Rough figures, taken from calculations and perturbed at random.

For the In0.3125Ga0.6875As0.375P0.625/AlGaAs (6.25% Al) heterojunction on GaAs(001), the ΔE_c (Al0.0625Ga0.9375As relative to In0.3125Ga0.6875As0.375P0.625) expected from approximate HSE06+SOC is about 0.14 eV.
The approximate HSE06+SOC number for the ΔE_c (Si0.3125Ge0.6875 relative to Si) of the Si/SiGe (68.75% Ge) heterojunction on Si0.84375Ge0.15625(001) is about 0.42 eV.
The ΔE_c (In0.3125Ga0.6875As0.6875Sb0.3125 relative to In0.25Al0.5625Ga0.1875As) obtained with approximate HSE06+SOC for In0.25Al0.5625Ga0.1875As/In0.3125Ga0.6875As0.6875Sb0.3125 on InP(001) is about -0.29 eV.
If you need the ΔE_c (MgSe relative to Al0.9375Ga0.0625As) for the AlGaAs (93.75% Al)/MgSe heterojunction on GaAs0.6875Sb0.3125(110) (remark: this method failed a lab check: barrier for electrons), approximate HSE06+SOC gives 0.15 eV.
System: the InAlAs (87.5% In)/AlPSb (81.25% Sb) heterojunction on Al0.9375Ga0.0625Sb(001); functional: approximate HSE06+SOC; ΔE_c (AlP0.1875Sb0.8125 relative to In0.875Al0.125As): 1.24 eV.
System: the ZnMgS (56.25% Zn)/ZnMgS (75% Zn) heterojunction on Zn0.5625Mg0.4375S(001); functional: approximate HSE06+SOC; ΔE_c (Zn0.75Mg0.25S relative to Zn0.5625Mg0.4375S): about -0.10 eV.
According to approximate HSE06+SOC, the ΔE_c (Cd0.6875Mg0.3125S0.75Te0.25 relative to CdS0.375Se0.625) for the CdSSe (62.5% Se)/Cd0.6875Mg0.3125S0.75Te0.25 heterojunction on InP(001) equals 0.31 eV.
